Surrogate-model predictions

film of C49 ZrSi2(010) on cubic Ir(111) by surrogate r2SCAN+rVV10 => work of separation W_sep 5.21 J m-2
Pm-3m LuMg(100) on I41/a SrWO4(001) by surrogate r2SCAN+rVV10 (remark: this method failed a lab check: work of separation) => work of separation W_sep 3.1 J m-2
Fm-3m Cu(110) on Pm-3m TbHg(110) by surrogate r2SCAN+rVV10 => work of separation W_sep 2.76 J m-2
Fd-3m TiW(100) [bcc (100)] on I4/mmm Ba4As2O(001) by surrogate r2SCAN+rVV10 (remark: this method failed a lab check: work of separation) => work of separation W_sep 1.38 J m-2
film of orthorhombic La3TaO7(100) on cubic Cu3TaS4(100) by surrogate r2SCAN+rVV10 => work of separation W_sep 1.26 J m-2
film of cubic LaPd3(110) on hexagonal WN(10-12) by surrogate r2SCAN+rVV10 => work of separation W_sep 3.79 J m-2
film of hexagonal TaB2(10-11) on tetragonal Ba2SnO4(001) by surrogate r2SCAN+rVV10 (remark: this method failed a lab check: work of separation) => work of separation W_sep 0.57 J m-2
film of hexagonal LiO(0001) on 4H SiC(0001)A by surrogate r2SCAN+rVV10 => work of separation W_sep 4.61 J m-2
film of cubic LaRh2(111) on rhombohedral Ni3C(10-14) by surrogate r2SCAN+rVV10 => work of separation W_sep 3.31 J m-2
K(110) deposited on LiTaO3(10−10) by surrogate r2SCAN+rVV10 (remark: this method failed a lab check: a work of adhesion's change between two substrates) => work of separation W_sep 0.81 J m-2
film of cubic MgAg(111) on tetragonal Bi2OS2(001) by surrogate r2SCAN+rVV10 (remark: this method failed a lab check: work of separation) => work of separation W_sep 0.81 J m-2
Pm-3n V3Ge(110) on F-43m InSb(110) by surrogate r2SCAN+rVV10 (remark: this method failed a lab check: work of separation) => work of separation W_sep 2.93 J m-2
Pt(111) deposited on ZrSi2(001) by surrogate r2SCAN+rVV10 (remark: this method has passed no lab check, and failed one on pairs that react) => work of separation W_sep 4.59 J m-2
film of rhombohedral LiPb(11-20) on cubic TaC(100) by surrogate r2SCAN+rVV10 => work of separation W_sep 1.18 J m-2
film of tetragonal Ag2BaGeS4(001) on cubic SrTe(100) by surrogate r2SCAN+rVV10 => work of separation W_sep 0.66 J m-2
film of cementite-type Cr3C(001) on bcc Ta(100) by surrogate r2SCAN+rVV10 => work of separation W_sep 5.26 J m-2
Pm-3n Cr3Si(100) on P-62m TaN(11-20) by surrogate r2SCAN+rVV10 => work of separation W_sep 3.1 J m-2
film of cubic HfC(100) on δ-Ni2Si(001) by surrogate r2SCAN+rVV10 => work of separation W_sep 2.87 J m-2
I4/mmm MoSi2(101) on Fm-3m Cu(111) by surrogate r2SCAN+rVV10 => work of separation W_sep 3.53 J m-2
film of L10 NbIr(101) on orthorhombic V6Si5(010) by surrogate r2SCAN+rVV10 => work of separation W_sep 4.58 J m-2
film of β-W(111) on hexagonal NbSe2(0001) by surrogate r2SCAN+rVV10 => work of separation W_sep 2.94 J m-2
film of tetragonal MgF2(110) on trigonal CuScS2(11-20) by surrogate r2SCAN+rVV10 => work of separation W_sep 1.06 J m-2
film of orthorhombic YF3(101) on hexagonal TlInS2(0001) by surrogate r2SCAN+rVV10 => work of separation W_sep 0.28 J m-2
film of bcc Mo(111) on trigonal Pr2O3(0001) by surrogate r2SCAN+rVV10 (remark: this method failed a lab check: work of separation) => work of separation W_sep 1.8 J m-2
film of kesterite Cu2ZnSnS4(001) on cubic Cu3VS4(100) by surrogate r2SCAN+rVV10 => work of separation W_sep 1.39 J m-2
film of bcc Ta(110) on trigonal CaZn2P2(10-11) by surrogate r2SCAN+rVV10 (remark: this method failed a lab check: work of separation) => work of separation W_sep 2.12 J m-2
film of NaCl-type ThGe(100) on tetragonal CdZnTe2(100) [zincblende (110)] by surrogate r2SCAN+rVV10 (remark: this method failed a lab check: work of separation) => work of separation W_sep 1.04 J m-2
film of hexagonal MoC(10-10) on monoclinic Sc2Si2O7(110) by surrogate r2SCAN+rVV10 (remark: this method failed a lab check: work of separation) => work of separation W_sep 0.72 J m-2
film of hexagonal Ta2AlC(0001) on tetragonal Hf2Ge(211) by surrogate r2SCAN+rVV10 => work of separation W_sep 4.61 J m-2
Cmcm YSi(001) on Fm-3m ThO2(111) by surrogate r2SCAN+rVV10 (remark: this method failed a lab check: work of separation) => work of separation W_sep 0.97 J m-2
Hf(0001) deposited on rutile-type TiO2(110) by surrogate r2SCAN+rVV10 (remark: this method failed a lab check: a work of adhesion's change between two substrates) => work of separation W_sep 3.16 J m-2
film of cubic PtSn2(110) on palmierite-type Ba3V2O8(01-12) by surrogate r2SCAN+rVV10 (remark: this method failed a lab check: work of separation) => work of separation W_sep 0.53 J m-2